Cs2Ca(TeO3)2 (R-3m, no. 166) / ML-r2SCAN / effective mass of electrons in the (001) plane 1.74 m₀
MnHgSeBr (P-1, no. 2) / ML-r2SCAN+rVV10 / Young's modulus 19.6 GPa
CsCuAl2Te4 (Ama2, no. 40) / ML-r2SCAN+rVV10 / ΔE to next CB (same spin) 0.13 eV
Sc3OsO (Fmmm), neutral Os vacancy, Os-rich / ML-r2SCAN / total magnetic moment change ΔM 0.01 μB
In2MnPt3 (Cmmm) / ML-r2SCAN / maximum spin moment within an atomic sphere 4.11 μB
Ir4ZnAl3 (R-3m) / ML-r2SCAN / imaginary part of the dielectric function at 633 nm 14.6
LiCdF5 (P-1, no. 2) / ML-r2SCAN / electron density-of-states effective mass 9.1 m₀
Te4H10BrN (Pnma, no. 62) / ML-r2SCAN+rVV10 / predicted minimum direct band gap 1.74 eV
ScCr2Zn2 (P4/nmm) / ML-r2SCAN / root-mean-square Fermi velocity 3.45 ×10⁵ m/s
La3CuGeSe7 (P63, no. 173), Ge antisite on the La site (GeLa), at the allowed chemical potentials that minimize its formation energy / ML-r2SCAN+rVV10 with HSE06 band edges (remark: further charges may be stable) / ΔEf(q = -1) with the Fermi energy at the VBM 1.81 eV
BaSr2Be6Al3As9 (P63, no. 173) / ML-r2SCAN / magnetic moment 0.000 μB per atom
CaCePd2P2 (P-3m1, no. 164) / ML-r2SCAN / ΘD 322 K